Approximate values from a learned model (not simulated directly):

[ML-r2SCAN with HSE06 band edges] film of TiB on 4H-SiC(0001) (remark: this method failed a lab check): Ec − EF at the interface = 1.00 eV
[ML-r2SCAN with HSE06 band edges] La5Si3 on ZnTe(001) (remark: this method failed a lab check): Ec − EF at the interface = 0.57 eV
[ML-r2SCAN with HSE06 band edges] film of TiC on Si(001) (remark: this method failed a lab check): Ec − EF at the interface = 0.31 eV
[ML-r2SCAN with HSE06 band edges] film of CuS2 on 3C-SiC(001) (remark: this method failed a lab check): Ec − EF at the interface = -0.05 eV
[ML-r2SCAN with HSE06 band edges] film of PtIn2 on 6H-SiC(0001) (remark: this method failed a lab check): Ec − EF at the interface = 1.30 eV
[ML-r2SCAN with HSE06 band edges] Lu5Si3 on Si(111), with segregated Pt (remark: this method failed a lab check): Ec − EF at the interface = 0.24 eV
[ML-r2SCAN with HSE06 band edges] film of Sn4As3 on GaN(10-10) (remark: this method failed a lab check): Ec − EF at the interface = 0.92 eV
[ML-r2SCAN with HSE06 band edges] film of Pd5In3 on In2AsP(001) (remark: this method failed a lab check): Ec − EF at the interface = 0.03 eV
[ML-r2SCAN with HSE06 band edges] RhAs on InAlAs2(001) (remark: this method failed a lab check): Ec − EF at the interface = 0.67 eV
[ML-r2SCAN with HSE06 band edges] film of ErAu2 on 4H-SiC(0001) (remark: this method failed a lab check; 4f levels left out): Ec − EF at the interface = 1.49 eV
[ML-r2SCAN with HSE06 band edges] film of YPt3 on AlGaN2(0001) (remark: this method failed a lab check): Ec − EF at the interface = 2.05 eV
[ML-r2SCAN with HSE06 band edges] film of NbAl3 on c-BN(110) (remark: this method failed a lab check): Ec − EF at the interface = 2.86 eV
[ML-r2SCAN with HSE06 band edges] film of LaPb3 on GaN(000-1) (remark: this method failed a lab check): Ec − EF at the interface = 1.22 eV
[ML-r2SCAN with HSE06 band edges] film of YPt2 on ZnTe(110) (remark: this method failed a lab check): Ec − EF at the interface = 0.95 eV
[ML-r2SCAN with HSE06 band edges] film of NbIr3 on O-terminated diamond(001) (remark: this method failed a lab check): Ec − EF at the interface = 3.48 eV
[ML-r2SCAN with HSE06 band edges] film of Nb3Ir on GaN(10-10) (remark: this method failed a lab check): Ec − EF at the interface = 0.84 eV
[ML-r2SCAN with HSE06 band edges] Y2C on 6H-SiC(0001) (remark: this method failed a lab check): Ec − EF at the interface = 1.18 eV
[ML-r2SCAN with HSE06 band edges] Hf5Si3 on Si(110), with segregated Al (remark: this method failed a lab check): Ec − EF at the interface = 0.41 eV
[ML-r2SCAN with HSE06 band edges] film of TaB2 on H-terminated diamond(111) (remark: this method failed a lab check): Ec − EF at the interface = 4.87 eV
[ML-r2SCAN with HSE06 band edges] film of HfNi2Ga on ZnSe(001) (remark: this method failed a lab check): Ec − EF at the interface = 0.96 eV
[ML-r2SCAN with HSE06 band edges] film of TaSn2 on 6H-SiC(000-1) (remark: this method failed a lab check): Ec − EF at the interface = 1.66 eV
[ML-r2SCAN with HSE06 band edges] film of Y2In on β-Ga2O3(100) (remark: this method failed a lab check): Ec − EF at the interface = 0.06 eV
[ML-r2SCAN with HSE06 band edges] film of ScSe on diamond(110) (remark: this method failed a lab check): Ec − EF at the interface = 4.30 eV
[ML-r2SCAN with HSE06 band edges] ScAu on Cd2SeTe(110) (remark: this method failed a lab check): Ec − EF at the interface = -0.28 eV
[ML-r2SCAN with HSE06 band edges] film of Ti2Ga on Si(110) (remark: this method failed a lab check): Ec − EF at the interface = 0.31 eV
[ML-r2SCAN with HSE06 band edges] film of Au5Sn on ZnO(0001) (remark: this method failed a lab check): Ec − EF at the interface = -0.06 eV
[ML-r2SCAN with HSE06 band edges] film of AuPb2 on α-Ga2O3(0001) (remark: this method failed a lab check): Ec − EF at the interface = 1.50 eV
[ML-r2SCAN with HSE06 band edges] film of Ta2Co on AlN(0001) (remark: this method failed a lab check): Ec − EF at the interface = 2.72 eV
[ML-r2SCAN with HSE06 band edges] ZrAl3 on AlGaN2(000-1) (remark: this method failed a lab check): Ec − EF at the interface = 1.47 eV
[ML-r2SCAN with HSE06 band edges] film of ZrN on Si(001), with interfacial Zn (remark: this method failed a lab check): Ec − EF at the interface = 0.49 eV
[ML-r2SCAN with HSE06 band edges] film of ScSn2 on β-Ga2O3(100) (remark: this method failed a lab check): Ec − EF at the interface = 0.10 eV
[ML-r2SCAN with HSE06 band edges] film of TaAl3 on N-terminated diamond(001) (remark: this method failed a lab check): Ec − EF at the interface = 3.33 eV